Surrogate-model predictions

Calculations on CuAu3 (111) [Pm-3m] on an Al (111) [Fm-3m] substrate with estimated r²SCAN+rVV10 yield a work of separation of 2.87 J/m2.
Calculations on AlB2 (0001) [P6/mmm] on an YbHg (100) [Pm-3m] substrate with estimated r²SCAN+rVV10 yield a work of separation of 3.35 J/m2.
With estimated r²SCAN+rVV10, we obtain for P42/mnm TaO2(100) on Pm-3m YAg(110) a work of separation of 1.88 J/m2.
With estimated r²SCAN+rVV10, we obtain for Pm-3m LiTl(110) on Cmmm CdUO4(010) (remark: this method failed a lab check: work of separation) a work of separation of 1.32 J/m2.
With estimated r²SCAN+rVV10, we obtain for PtS2 (0001) [P-3m1] on a GaN (111)A [F-43m] substrate a work of separation of 1.53 J/m2.
With estimated r²SCAN+rVV10, we obtain for Sr (10-10) [P6_3/mmc] on a LaS (100) [Fm-3m] substrate a work of separation of 0.7 J/m2.
Calculations on TaNi3 (010) [Pmmn] on a GaSb (110) [F-43m] substrate with estimated r²SCAN+rVV10 (remark: this method failed a lab check: work of separation) yield a work of separation of 2.94 J/m2.
Calculations on Im-3 IrAs3(100) on Pbca PdSe2(001) with estimated r²SCAN+rVV10 yield a work of separation of 0.67 J/m2.
With estimated r²SCAN+rVV10, we obtain for MgAu (100) [Pm-3m] on an YGa2 (10-11) [P6/mmm] substrate a work of separation of 2.16 J/m2.
Calculations on Nb4O5 (100) [P4_2/nmc] on a BaS3 (001) [P-42_1m] substrate with estimated r²SCAN+rVV10 (remark: this method failed a lab check: work of separation) yield a work of separation of 2.92 J/m2.
Calculations on Im-3m Mo(111) on Fm-3m SnTe(100) with estimated r²SCAN+rVV10 (remark: this method failed a lab check: work of separation) yield a work of separation of 2.75 J/m2.
Calculations on Cu2HgSiSe4 (010) [Pmn2_1] on an Ag3AsS4 (010) [Pmn2_1] substrate with estimated r²SCAN+rVV10 yield a work of separation of 0.68 J/m2.
With estimated r²SCAN+rVV10, we obtain for C (111) [Fd-3m] on a GeTe (110) [Fm-3m] substrate a work of separation of 2.6 J/m2.
With estimated r²SCAN+rVV10, we obtain for CuAlO2 (11-20) [R-3m] on a SrS (100) [Fm-3m] substrate a work of separation of 0.85 J/m2.
With estimated r²SCAN+rVV10, we obtain for C2/m Pt3Si(10-1) on P6/mmm ThNi2(10-11) a work of separation of 3.97 J/m2.
Calculations on P63/mmc Ti2AlN(0001) on R-3m PtCoO2(0001) with estimated r²SCAN+rVV10 yield a work of separation of 7.97 J/m2.
With estimated r²SCAN+rVV10, we obtain for Fm-3m CaF2(111) on Cmcm CsCuO(110) a work of separation of 0.23 J/m2.
Calculations on P63/mmc Ti3AlC2(0001) on Fm-3m PtSn2(111) with estimated r²SCAN+rVV10 yield a work of separation of 2.85 J/m2.
Calculations on YPt2 (110) [Fd-3m] on a MoO3 (100) [Pnma] substrate with estimated r²SCAN+rVV10 (remark: this method failed a lab check: work of separation) yield a work of separation of 2.31 J/m2.
With estimated r²SCAN+rVV10, we obtain for HfH2 (101) [I4/mmm] on a Si (111) [Fd-3m] substrate (remark: this method failed a lab check: work of separation) a work of separation of 2.4 J/m2.
With estimated r²SCAN+rVV10, we obtain for NdSe (100) [Fm-3m] on a 6H SiC (10-10) substrate (remark: this method failed a lab check: work of separation) a work of separation of 2.33 J/m2.
Calculations on P63/mmc Al5C3N(0001) on R-3m NaYS2(0001) with estimated r²SCAN+rVV10 yield a work of separation of 0.35 J/m2.
Calculations on I4/m Nb4N5(100) on P63/mmc Be(10-11) with estimated r²SCAN+rVV10 yield a work of separation of 2.41 J/m2.
Calculations on HfB2 (11-20) [P6/mmm] on a Sr3BiN (100) [Pm-3m] substrate with estimated r²SCAN+rVV10 (remark: this method failed a lab check: work of separation) yield a work of separation of 2.17 J/m2.